Estimates for ideal, clean interfaces

At the ML-predicted r2SCAN+rVV10 level, the Y2O3(110) [Ia-3]/LaAlO3(110) [Pm-3m] interface shows an interface separation energy of 1.7 J/m². According to ML-predicted r2SCAN+rVV10, I41/amd Mo2N(100) on Pm-3m CuAu3(110) has an interface separation energy of 2.85 J/m².